Estimates from a network trained on simulations:

With ML-DFT (r2SCAN), we obtain for Ca4Ce3NpN8 (R-3m, No. 166) a static dielectric constant ε_0 of 37.6.
With ML-r2SCAN, with PBEsol+U's ε∞, we obtain for KScS3 (Pnma, No. 62) a static dielectric constant ε_0 of 11.4.
With ML-r2SCANh, we obtain for Ca2InAlO5 (Cmc21) a static dielectric constant ε_0 of 13.1.
Calculations on CrMoF7 (C2, No. 5) with ML-r2SCAN+U and HSE06 yield a static dielectric constant ε_0 of 5.90.
Calculations on Ra2GeS4 (Pnma, No. 62) with ML-r2SCAN and r2SCAN+rVV10 yield a static dielectric constant ε_0 of 14.6.
Calculations on Tl2PbCu(LaO2)6 (Fmmm, No. 69) with ML-r2SCAN and HSE06 yield a static dielectric constant ε_0 of 29.2.
With ML-DFT (r2SCAN), we obtain for Mg3LaRhO6 (R-3c, No. 167) a static dielectric constant ε_0 of 20.2.
With ML-DFT (r2SCAN), we obtain for Zr6O11 (Pmm2, No. 25) a static dielectric constant ε_0 of 68.
Calculations on La3InO6 (R-3, No. 148) with ML-r2SCAN0 yield a static dielectric constant ε_0 of 14.1.
Calculations on SrDy2S4 (I41/amd) with ML-hybrid DFT (HSE06) yield a static dielectric constant ε_0 of 13.5.
With ML-r2SCAN+U and HSE06, we obtain for Zn2MnF6 (R3, No. 146) a static dielectric constant ε_0 of 7.1.
Calculations on KMoO3F (P2_1/m, No. 11) with ML-DFT (r2SCAN) yield a static dielectric constant ε_0 of 8.5.
With ML-r2SCAN+U and HSE06, we obtain for FeClF6 (P21) a static dielectric constant ε_0 of 5.70.
With ML-r2SCAN and PBEsol+U, we obtain for Y2Fe2S5 (Cmc21) a static dielectric constant ε_0 of 22.2.
Calculations on PtAs2O6 (P-31m) with ML-PBEsol+U yield a static dielectric constant ε_0 of 12.1.
Calculations on MgYGaO4 (R-3m, No. 166) with ML-DFT (r2SCAN) yield a static dielectric constant ε_0 of 11.9.